Rough figures, taken from calculations and perturbed at random.

The approximate r²SCAN+rVV10 with HSE06 band edges result for the Ec(P) - Ec(Y₂SiO₅) of a P(010)/Y₂SiO₅(20-1) stack is -2.0 eV.
Modelling a SrO₂(001)/CaMg₂N₂(10-11) stack with approximate r²SCAN+rVV10 with HSE06 band edges, one finds that the Ec(SrO₂) - Ec(CaMg₂N₂) is about -1.58 eV.
Next is a LaAsTe(001)/Bi₂Al₄O₉(001) stack, where approximate r²SCAN+rVV10 with HSE06 band edges puts the Ec(LaAsTe) - Ec(Bi₂Al₄O₉) at about -1.16 eV.
Here the Ec(AlAs) - Ec(Nb₂O₅) for an AlAs(110)/Nb₂O₅(100) stack is given by approximate r²SCAN+rVV10 with HSE06 band edges as 1.2 eV.
For a SiC(111)B [F-43m]/Ba₃Nb₂O₈(0001) stack, approximate r²SCAN+rVV10 with HSE06 band edges gives the Ec(SiC) - Ec(Ba₃Nb₂O₈) as 1.83 eV.
The approximate r²SCAN+rVV10 with HSE06 band edges data give the Ec(GeAsSe) - Ec(HfZrO₄) for a GeAsSe(001)/monoclinic HfZrO₄(001) [ferroelectric hafnia (100)] stack as -1.2 eV.
The Ec(Si) - Ec(Sb₂S₃) obtained with approximate r²SCAN+rVV10 with HSE06 band edges for Fd-3m Si(100) on Pnma Sb2S3(100) is 0.3 eV.
